Estimated by a model fitted to DFT

Q: What does ML-r2SCAN+rVV10 give for a platinum(111) coating on N-ended ε-Fe2N-type ditantalum nitride (−12−11) (remark: this method has passed no lab check, and failed one on pairs that react)?
A: The separation work is 4.21 J/m2.

Task: estimate the ML-r2SCAN+rVV10 result for P4mm PbTiO3(210) on R-3m RbNdS2(10-14).
Answer: ideal work of separation (W_sep) 1.28 J/m2

Q: What does ML-r2SCAN+rVV10 give for discandium carbide (0001) (P-3m1) on a niobium phosphide (103) (I4_1md) substrate?
A: The ideal work of separation (W_sep) is 3.47 J/m2.

Task: estimate the ML-r2SCAN+rVV10 result for cadmium metaarsenate (10-11) (P-31m) on a bismuth niobate (110) (Pnna) substrate.
Answer: ideal work of separation (W_sep) 1.26 J/m2

Q: What does ML-r2SCAN+rVV10 give for LiTa3O8(110) (C2/c) on a tantalum oxynitride (100) (P2_1/c) substrate?
A: The ideal work of separation (W_sep) is 0.94 J/m2.

Task: estimate the ML-r2SCAN+rVV10 result for neodymium hexaboride (111) (Pm-3m) on an osmium(0001) (P6_3/mmc) substrate.
Answer: ideal work of separation (W_sep) 3.36 J/m2

Q: What does ML-r2SCAN+rVV10 give for indium(001) (I4/mmm) on a palladium diantimonide (100) (Pa-3) substrate?
A: The ideal work of separation (W_sep) is 1.18 J/m2.

Q: What does ML-r2SCAN+rVV10 give for Pm-3m NiAl(110) on R3m NiS(02-21)?
A: The ideal work of separation (W_sep) is 1.81 J/m2.

Task: estimate the ML-r2SCAN+rVV10 result for Pm-3n Mo3Ga(110) on Pm-3m LaPb3(110).
Answer: ideal work of separation (W_sep) 3.05 J/m2

Q: What does ML-r2SCAN+rVV10 give for tantalum diarsenide (20-1) (C2/m) on a LaCu2(10-11) (P6/mmm) substrate?
A: The ideal work of separation (W_sep) is 2.51 J/m2.

Task: estimate the ML-r2SCAN+rVV10 result for Nb5B6(010) (Cmmm) on a scandium diboride (0001) (P6/mmm) substrate.
Answer: ideal work of separation (W_sep) 5.81 J/m2

Task: estimate the ML-r2SCAN+rVV10 result for niobium diboride (10-11) (P6/mmm) on a barium hexafluorogermanate (01-12) (R-3m) substrate (remark: this method failed a lab check: work of separation).
Answer: ideal work of separation (W_sep) 0.66 J/m2

Q: What does ML-r2SCAN+rVV10 give for barium titanate (110) (P4mm) on an aluminum fluoride (10-14) (R-3c) substrate?
A: The ideal work of separation (W_sep) is 1.85 J/m2.

Q: What does ML-r2SCAN+rVV10 give for PdCoO2(0001) (R-3m) on a titanium monoboride (101) (Pnma) substrate?
A: The ideal work of separation (W_sep) is 5.92 J/m2.

Q: What does ML-r2SCAN+rVV10 give for F-43m AlSb(111)A on I4/mmm BaO2(110)?
A: The ideal work of separation (W_sep) is 0.88 J/m2.

Task: estimate the ML-r2SCAN+rVV10 result for MgAu(110) (Pm-3m) on a titanium trialuminide (112) (I4/mmm) substrate.
Answer: ideal work of separation (W_sep) 2.29 J/m2